the amorphous SiO₂/HfO₂ interface modified by an oxide layer of 75 at.% Nb and 25 at.% Ti on a cation basis was studied in ML-DFT (r2SCAN) (remark: a learned potential made the glass; this method failed a lab check; the HfO2 is largely crystalline), where its threshold voltage shift equals -0.199 V.
Ga₃HfLa₆ (space group P2₁/m, No. 11) was studied in ML-DFT (r2SCAN), where its E_f equals -0.34 eV/atom.
Within ML-r²SCAN and r²SCAN+rVV10, lead(II) zirconate (space group R3̄, No. 148) is found to have an optical dielectric constant of 4.51.
NiMgNaAtO₆ (space group P312, No. 149) was studied in ML-r²SCAN+U, where its B0 equals 75 GPa.
A neutral Sb vacancy in Fe3Co3Sb2O14 (space group P-1) (Sb-rich) was studied in ML-DFT (r2SCAN), where its formation enthalpy equals 8.74 eV.
Within ML-r²SCAN+rVV10, TlNa₄F₅ (space group Immm, No. 71) is found to have a hole effective mass mp* of 1.16 m0.
Cu5Ag (space group R32) was studied in ML-DFT (r2SCAN), where its plasma frequency ωp equals 8.24 eV.
Within ML-DFT (r2SCAN), a dilute Sn solute in aluminium is found to have a solution energy referenced to the solute's elemental chemical potential of 1.14 eV.